Values estimated by a neural network

According to ML-r2SCAN+rVV10 shifted to the HSE06 gap, CaGa2Se2S2 (space group Cccm) has a birefringence value (Δn) at λ = 589 nm of 0.29.

At the ML-r2SCAN shifted to the HSE06 gap level, Sr4CdF10 (space group No. 166) shows a birefringence value (Δn) at λ = 589 nm of 0.0010.

According to ML-r2SCAN shifted to the HSE06 gap, BaP2TeO8 (space group No. 14) has a birefringence value (Δn) at λ = 589 nm of 0.087.

According to ML-r2SCAN+rVV10 shifted to the HSE06 gap, BiAs3S6 (space group No. 160) has a birefringence value (Δn) at λ = 589 nm of 1.07.

At the ML-r2SCAN+rVV10 shifted to the HSE06 gap level, SiH16C12N3O (space group Imm2) shows a birefringence value (Δn) at λ = 589 nm of 0.35.

According to ML-r2SCAN+rVV10 shifted to the HSE06 gap, Rb6Be2ZnBi3 (space group No. 136) has a birefringence value (Δn) at λ = 589 nm of 0.88.

According to ML-r2SCAN shifted to the HSE06 gap, K3Mg2Ge2W9Se13 (space group P21/m) has a birefringence value (Δn) at λ = 589 nm of 0.40.

At the ML-r2SCAN shifted to the HSE06 gap level, scheelite-type HfGeO4 shows a birefringence value (Δn) at λ = 589 nm of 0.045.

According to ML-r2SCAN shifted to the HSE06 gap+SOC, SrUN3 (space group No. 12) has a birefringence value (Δn) at λ = 589 nm of 0.71.

At the ML-r2SCAN shifted to the HSE06 gap level, CuMg2WO6 (space group No. 11) shows a birefringence value (Δn) at λ = 589 nm of 0.245.

According to ML-r2SCAN shifted to the HSE06 gap, MgTi2O5 (space group No. 12) has a birefringence value (Δn) at λ = 589 nm of 0.082.

According to ML-r2SCAN+U+rVV10 shifted to the HSE06 gap, WOI3 (space group No. 136) has a birefringence value (Δn) at λ = 589 nm of 0.99.

According to ML-r2SCAN+rVV10 shifted to the HSE06 gap, K5La3CeS14 (space group No. 194) has a birefringence value (Δn) at λ = 589 nm of 0.26.

At the ML-r2SCAN+rVV10 shifted to the HSE06 gap level, Ba3CaIn2Ga2Se10 (space group No. 11) shows a birefringence value (Δn) at λ = 589 nm of 0.091.

At the ML-r2SCAN+rVV10 shifted to the HSE06 gap level, Cs2K3SiSb2Au4 (space group No. 5) shows a birefringence value (Δn) at λ = 589 nm of 1.24.

At the ML-r2SCAN shifted to the HSE06 gap level, CaSb2Bi4O12 (space group No. 1) shows a birefringence value (Δn) at λ = 589 nm of 0.051.

According to ML-r2SCAN+U shifted to the HSE06 gap, Li5Cr(NO4)2F2 (space group Amm2) has a birefringence value (Δn) at λ = 589 nm of 0.113.

According to ML-r2SCAN shifted to the HSE06 gap, Be15VO16 (space group No. 1) has a birefringence value (Δn) at λ = 589 nm of 0.0082.

At the ML-r2SCAN+rVV10 shifted to the HSE06 gap level, Ge14H14N2NiO5S2 (space group P-1) shows a birefringence value (Δn) at λ = 589 nm of 0.222.

At the ML-r2SCAN+U shifted to the HSE06 gap level, La3CoIn2O9 (space group No. 164) shows a birefringence value (Δn) at λ = 589 nm of 0.0125.

At the ML-r2SCAN shifted to the HSE06 gap level, NaV2SbO8 (space group No. 62) shows a birefringence value (Δn) at λ = 589 nm of 0.077.

According to an ML model of an independent-particle absorption spectrum (r2SCAN, shifted to HSE06's gap), ZnSiIrSe (space group No. 1) has a birefringence value (Δn) at λ = 589 nm of 0.52.

According to ML-r2SCAN+rVV10 shifted to the HSE06 gap, C30F38Cl6O2 (space group No. 2) has a birefringence value (Δn) at λ = 589 nm of 0.206.

According to ML-r2SCAN shifted to the HSE06 gap, Ca2SnO4 (space group No. 55) has a birefringence value (Δn) at λ = 589 nm of 0.040.